| Compound | Symmetry | Theory | Remark | Result |
|---|---|---|---|---|
| a-Te₀.₅₃Ge₀.₂₄Nb₀.₂₃Ox | - | ML-r2SCAN with HSE06's shift | a learned potential made the glass; this method failed a lab check | predicted Tauc gap energy E_T 3.77 eV |
| Sc2AuSi2 | C2/m | ML-DFT (r2SCAN) | - | formation energy per atom -0.80 eV per atom |